compound  symmetry  case  functional  remark  result
amorphous Sr0.57Mg0.33Al0.1Ox  -  -  ML-r2SCAN+rVV10  a learned potential made the glass  Young modulus 70 GPa
AgCs2PS4  Pmn21  at 300 K  ML-r2SCAN meta-GGA  -  lattice thermal conductivity without isotope scattering 0.39 W m-1 K-1
(001) Eu6TaNbO12 surface  Pm, No. 6  -  ML-DFT (PBEsol)  -  vacuum work function 2.53 eV
TlScHfSe4  Pnma, No. 62  -  ML-r2SCAN meta-GGA  -  CBM effective mass 0.82 m0
amorphous S0.58Sb0.17Si0.15Te0.1  -  -  ML-r2SCAN+D3  a learned potential made the glass  energy of formation -0.36 eV atom⁻¹
amorphous Co32B26Fe18Nb24  -  -  ML-r2SCAN meta-GGA  a learned potential made the glass  density 7.98 g/cc
Pd/O-terminated diamond(110) interface  -  -  ML-r2SCAN with HSE06 band edges  this method failed a lab check  n-type Schottky barrier height 2.96 eV
Ca2TiInO5  P21, No. 4  -  ML-r2SCAN+U  -  CBM effective mass 0.81 m0
Gd2GaMg  Amm2  (001) surface  ML-RPBE  -  hydrogen adsorption energy calculated with the RPBE functional -0.51 eV
In7GeAs3S4  P6222, No. 180  -  ML-HSE06 hybrid DFT  -  predicted band gap 0.99 eV
La2GeSe  R-3m, No. 166  -  ML-r2SCAN+rVV10  -  compression modulus 63 GPa
MnAl(AsO4)2  I-4, No. 82  -  ML-HSE06 hybrid DFT  -  predicted band gap 2.97 eV
Ti5InAl3  P-1, No. 2  -  ML-r2SCAN meta-GGA  -  G-modulus 65 GPa
Fe3Pt/AlN(0001) interface  -  -  ML-r2SCAN with HSE06 band edges  this method failed a lab check  n-type Schottky barrier height 2.99 eV
La0.5Y0.5Al0.75In0.25O3/LaGaxSc1−xO3 (x = 0.5) heterojunction (substrate: SrTiO3(001))  -  -  an ML model of a dielectric-dependent hybrid + SOC  this method failed a lab check  valence band offset of La0.5Y0.5Al0.75In0.25O3 with respect to LaGa0.5Sc0.5O3 -0.20 eV
(130) BaLaCuO3 surface  Cmcm, No. 63  from the bulk band edges  ML-r2SCAN meta-GGA  -  ionization energy 3.62 eV